Machine-learning estimates, not calculations

{"formula": "SiC (carborundum)", "sg": "F-43m, #216", "case": "diffusion of C-site As via C vacancies, 3C, singly positive", "xc": "surrogate r²SCAN", "migration barrier [eV]": 5.7}
{"formula": "BeO (beryllium monoxide)", "sg": "P63mc, #186", "case": "migration of the Au interstitial, wurtzite, singly positive", "xc": "ML-predicted r²SCAN", "migration barrier [eV]": 0.85}
{"formula": "In2O3 (diindium trioxide)", "sg": "Ia-3, #206", "case": "migration of the Mn interstitial, bixbyite, net charge +4", "xc": "ML-r²SCAN", "migration barrier [eV]": 1.32}
{"formula": "Si2N2O", "sg": "Cmc21", "case": "Cl migration by the vacancy mechanism, orthorhombic, on N's site, paired with a vacancy of N, charge +1", "xc": "ML-predicted HSE06", "migration barrier [eV]": 4.98}
{"formula": "ZrSiO4 (zirconium(IV) silicate)", "sg": "I41/amd, #141", "case": "migration of the As interstitial, zircon-type, singly positive", "xc": "surrogate HSE06", "migration barrier [eV]": 0.69}
{"formula": "TaN (tantalum(III) nitride)", "sg": "P-6m2, #187", "case": "diffusion of N-site W via N vacancies, WC-type", "xc": "ML-r²SCAN", "migration barrier [eV]": 4.85}
{"formula": "HfSiO4", "sg": "I41/amd", "case": "Fe migration by the interstitial mechanism, zircon-type, charge +2", "xc": "ML-predicted HSE06", "migration barrier [eV]": 0.57}
{"formula": "ZrO2 (zirconium(IV) oxide)", "sg": "P21/c, #14", "case": "migration of the Cr interstitial, monoclinic, doubly positive", "xc": "surrogate HSE06", "migration barrier [eV]": 2.64}
{"formula": "BN", "sg": "F-43m", "case": "Co migration by the interstitial mechanism, zinc-blende, charge 0", "xc": "ML-HSE06", "migration barrier [eV]": 0.68}
{"formula": "Si (elemental silicon)", "sg": "Fd-3m, #227", "case": "migration of the Be interstitial, diamond-cubic, net charge 0", "xc": "surrogate HSE06", "migration barrier [eV]": 0.75}
{"formula": "SrTiO3 (strontium titanium trioxide)", "sg": "I4/mcm, #140", "case": "migration of the Ba interstitial, tetragonal, doubly positive", "xc": "estimated HSE06", "migration barrier [eV]": 1.56}
{"formula": "Cu2O", "sg": "Pn-3m", "case": "Lu migration by the interstitial mechanism, cuprite, charge +1", "xc": "ML-predicted r²SCAN", "migration barrier [eV]": 0.6}
{"formula": "GaAs", "sg": "F-43m", "case": "Cl migration by the vacancy mechanism, zinc-blende, on As's site, paired with a vacancy of As, charge -1", "xc": "ML-predicted r²SCAN", "migration barrier [eV]": 2.72}
{"formula": "SnO (tin(II) oxide)", "sg": "P4/nmm, #129", "case": "migration of the Sb interstitial, tetragonal, net charge +5", "xc": "ML-predicted HSE06", "migration barrier [eV]": 1.47}
{"formula": "TiO2 (titanium(IV) oxide)", "sg": "P42/mnm, #136", "case": "diffusion of Ti-site Y via Ti vacancies, rutile, net charge -5", "xc": "ML-r²SCAN", "migration barrier [eV]": 2.04}
{"formula": "Sc2O3 (scandium sesquioxide)", "sg": "Ia-3, #206", "case": "migration of the As interstitial, bixbyite, singly negative", "xc": "ML-predicted r²SCAN", "migration barrier [eV]": 1.21}